Y2O3-TiO2 glass (41.8 mol% Y2O3, balance TiO2)
functional: ML-r²SCAN
remark: a learned potential made the glass
static dielectric constant ε0: 21.9